These calculated values have been blurred a little, so none is exact

compound	symmetry	system	functional	remark	result
bixbyite Sc2O3	-	fluorine atom occupying an oxygen site next to fluorine on the oxygen site	approximate HSE06	-	charge-conserving binding energy for F_O(-1) + F_O(-1) → F_O–F_O(-2) 0.12 eV
SiGe	F-43m	interstitially diffusing Au in charge state -1, ordered zinc-blende	approximate r2SCAN	-	long-range migration barrier (in all three dimensions) 0.7 eV
4H-SiC	-	F interstitial paired with a F_i interstitial	approximate HSE06	-	association energy for F_i(-1) + F_i(+1) → F_i–F_i(0) 1.42 eV
HfO2	Pca21	Si_Hf-Sr_Hf complex	approximate HSE06	the host may rearrange around Si_Hf–Sr_Hf(0)	binding energy for all-neutral constituents 1.35 eV
wurtzite GaN	-	first-neighbour pair formed by substitutional Zn on the Ga site and the Fe_Ga substitutional defect	approximate HSE06	-	Fermi-level-dependent binding energy at mid-gap 0.16 eV
Hf0.5Zr0.5O2 in hafnia's polar orthorhombic form, with Hf and Zr in alternate (001) planes	-	Sr_Hf substitution next to a H_i interstitial	approximate HSE06	-	binding energy (attraction positive) for Sr_Hf(-2) + H_i(-1) → Sr_Hf–H_i(-3) 0.33 eV
tetragonal SrTiO3	-	one Na atom in place of a host Sr atom directly beside the O vacancy	approximate HSE06	sensitive to the host's soft mode; the perfect host can distort, which the reference lacks	binding energy (positive if they attract) (Fermi level at the conduction band's bottom) -0.05 eV
rock-salt MgO	-	complex of fluorine replacing an oxygen atom and a hydrogen interstitial	approximate HSE06	-	transition level above valence band (+2/0) 3.76 eV
alpha-Al2O3	-	yttrium in place of one aluminum atom beside substitutional hafnium on the aluminum sublattice	approximate HSE06	-	+1/0 ionization level above the VBM 6.97 eV
rutile GeO2	-	Sb_Ge-Si_Ge complex	approximate HSE06	-	binding energy of the complex formed via Sb_Ge(+1) + Si_Ge(0) → Sb_Ge–Si_Ge(+1) 0.03 eV
bulk 2H-MoS2	-	Se replacing a S atom paired with interstitial H	approximate HSE06	-	binding energy of the 0 complex -0.17 eV
Si-I	-	aluminum atom occupying a silicon site next to tellurium replacing a silicon atom	approximate HSE06	-	transition level below conduction band (+1/0) 0.08 eV
ZrSiO4	-	mobile interstitial F [+1], zircon-type	approximate r2SCAN	At the highest saddle the closed shell isn't the lowest electronic state	kinetic barrier to long-range diffusion (along [0 1 0]) 1.51 eV
ZnO	-	+2 state of S substituting O and migrating via a O vacancy, wurtzite	approximate r2SCAN	-	diffusion barrier (within the (0 0 1) plane) 1.37 eV
NiSi	Pnma	Pt_Ni + V_Ni complex, orthorhombic	approximate r2SCAN	-	migration barrier (along [0 1 0]) 2.9 eV
hafnon, HfSiO4	-	0 state of interstitial Ge atoms	approximate r2SCAN	The lowest form's or the saddle's largest moves, in the smaller cell and then in HSE06, add up to over 0.8 Å, so HSE06's value is less sure	kinetic barrier to long-range diffusion (along [0 0 1]) 0.3 eV
fcc Ag	-	Ag-site Mg with an adjacent Ag vacancy	approximate r2SCAN	-	migration barrier (in all three dimensions) 0.35 eV
bixbyite In2O3	-	Ga on In's site next to Ti on In's site	approximate HSE06	-	equilibrium binding energy at mid-gap 0.16 eV
BN	F-43m	C_N substitution next to O substituting for N	approximate HSE06	-	binding energy at E_F = mid-gap 0.59 eV
α-quartz SiO2	-	single K interstitial as a nearest neighbour of Zr at a site normally held by Si	approximate HSE06	the host may rearrange around Zr_Si–K_i(-1); Zr_Si–K_i(-1) may not be converged	E(+1/-1) − E_VBM 6.87 eV
bixbyite Y2O3	-	vacant O site as a nearest neighbour of one N atom in place of a host O atom	approximate HSE06	-	transition level for +1/0 relative to the VBM 3.72 eV
zinc-blende GaAs	-	Ga_As-Si_As pair	approximate HSE06	-	transition level above valence band (+1/0) 0.33 eV
InGaZnO4	P2/m	complex of a V_O vacancy and a vacant zinc site, an ordered alloy	approximate HSE06	at or just beyond a band edge in HSE06	transition level above valence band (0/-2) 3.22 eV
TiN	-	Ga_Ti + V_Ti complex, rock-salt	approximate r2SCAN	The lowest form has the vacancy as far from the guest as the definition allows, so they may repel, and be kept together only by the definition	hopping barrier for long-range diffusion (in all three dimensions) 3.56 eV